## manganese diselenide [No. 61]
ML-r²SCAN, quasi-harmonic to first order results
average linear CTE at 300 K (r2SCAN): 12.0 ppm/K

## palladium monotelluride [No. 194]
ML-r²SCAN, quasi-harmonic to first order results
average linear CTE at 300 K (r2SCAN): 14.9 ppm/K

## Co₇Ge₄ [No. 194]
ML-r²SCAN, quasi-harmonic to first order results
average linear CTE at 300 K (r2SCAN): 14.2 ppm/K

## Ni2SiO4 [Fd-3m]
ML-r²SCAN, quasi-harmonic to first order results
average linear CTE at 300 K (r2SCAN): 5.8 ppm/K

## Pm₃Au₂₀Sb₆ [No. 155]
ML-r²SCAN, quasi-harmonic to first order results
average linear CTE at 300 K (r2SCAN): 16.8 ppm/K

## Y4Pd3Ge [Pmm2]
ML-r²SCAN, quasi-harmonic to first order results
average linear CTE at 300 K (r2SCAN): 11.8 ppm/K

## strontium orthovanadate [No. 64]
ML-r²SCAN, quasi-harmonic to first order results
average linear CTE at 300 K (r2SCAN): 11.9 ppm/K

## pentacalcium trialuminate [No. 36]
ML-r²SCAN, quasi-harmonic to first order results
average linear CTE at 300 K (r2SCAN): 6.2 ppm/K